A fitted model's guesses for materials that may not exist (not first-principles results):

We ran ML-r²SCAN+rVV10 on SnCa$_{3}$O (Imma) (at 300 K) and found that its wave-like tunneling share of κ$_{L}$ in percent is 7.5.

When Sn$_{2}$K$_{2}$Se$_{5}$ (C2/c) (at 300 K) is calculated with ML-r²SCAN+rVV10, the wave-like tunneling share of κ$_{L}$ in percent is 28.8.

We ran ML-r²SCAN+rVV10 on BaCaMg6Te8 (I-42m) (at 300 K) and found that its wave-like tunneling share of κ$_{L}$ in percent is 11.0.

We ran ML-r²SCAN+U on In$_{2}$CoO$_{4}$ (I4$_{1}$/amd) (at 300 K) and found that its wave-like tunneling share of κ$_{L}$ in percent is 2.2.

When Sr3Hf2O7 (I4/mmm) (at 300 K) is calculated with ML-DFT (r2SCAN), the wave-like tunneling share of κ$_{L}$ in percent is 25.0.

When HfSrO$_{4}$ (I4$_{1}$/a) (at 300 K) is calculated with ML-DFT (r2SCAN), the wave-like tunneling share of κ$_{L}$ in percent is 7.3.

We ran ML-DFT (r2SCAN) on AgTiO(PO4) (P1) (at 300 K) and found that its wave-like tunneling share of κ$_{L}$ in percent is 32.7.

We ran ML-DFT (r2SCAN) on SrTiAs₂O₈ (Cm, #8) (for T = 300 K) and found that its wave-like tunneling share of κ$_{L}$ in percent is 26.8.

We ran ML-DFT (r2SCAN) on La$_{4}$Sb$_{2}$O$_{9}$ (P1) (at 300 K) and found that its wave-like tunneling share of κ$_{L}$ in percent is 23.4.

When CdB$_{4}$O$_{7}$ (Cmcm) (at 300 K) is calculated with ML-r²SCAN+U, the wave-like tunneling share of κ$_{L}$ in percent is 3.9.

We ran ML-r²SCAN+rVV10 on MgMnAl4S8 (C2) (at 300 K) and found that its wave-like tunneling share of κ$_{L}$ in percent is 1.7.

We ran ML-r²SCAN+U on AgFe$_{2}$ScMg$_{2}$O$_{7}$ (P2/m) (at 300 K) and found that its wave-like tunneling share of κ$_{L}$ in percent is 3.9.

When YBiO$_{3}$ (R3c) (at 300 K) is calculated with ML-DFT (r2SCAN), the wave-like tunneling share of κ$_{L}$ in percent is 13.2.

We ran ML-DFT (r2SCAN) on Be$_{3}$N$_{2}$ (R$\bar{3}$m) (at 300 K) and found that its wave-like tunneling share of κ$_{L}$ in percent is 1.3.

We ran ML-DFT (r2SCAN) on WRuInVO$_{8}$ (Cc) (at 300 K) and found that its wave-like tunneling share of κ$_{L}$ in percent is 5.5.

When ScBr$_{3}$ (R$\bar{3}$) (at 300 K) is calculated with ML-r²SCAN+rVV10, the wave-like tunneling share of κ$_{L}$ in percent is 5.2.

We ran ML-r²SCAN+rVV10 on Be3Al4In2As2N6 (Cc) (at 300 K) and found that its wave-like tunneling share of κ$_{L}$ in percent is 1.1.

We ran ML-DFT (r2SCAN) on Nd$_{2}$Sr$_{2}$O$_{5}$ (Ibam) (at 300 K) and found that its wave-like tunneling share of κ$_{L}$ in percent is 17.7.

When CaVAs4O12 (C2/c) (at 300 K) is calculated with ML-r²SCAN+U, the wave-like tunneling share of κ$_{L}$ in percent is 43.7.

We ran ML-DFT (r2SCAN) on ordered BeGeSb$_{0.5}$As$_{1.5}$ (C2) (at 300 K) and found that its wave-like tunneling share of κ$_{L}$ in percent is 0.1.

We ran ML-r²SCAN+rVV10 on SrRaTe2 (P4/mmm) (at 300 K) and found that its wave-like tunneling share of κ$_{L}$ in percent is 1.9.

We ran ML-r²SCAN+rVV10 on Sr5Pu2As3F9 (I4/mcm) (at 300 K) and found that its wave-like tunneling share of κ$_{L}$ in percent is 10.9.

When Ni$_{5}$Te$_{4}$O$_{12}$Br$_{2}$ (P$\bar{1}$) (at 300 K) is calculated with ML-r²SCAN+U, the wave-like tunneling share of κ$_{L}$ in percent is 14.0.

When Ag$_{4}$BaS$_{3}$ (Cmcm) (at 300 K) is calculated with ML-DFT (r2SCAN), the wave-like tunneling share of κ$_{L}$ in percent is 37.5.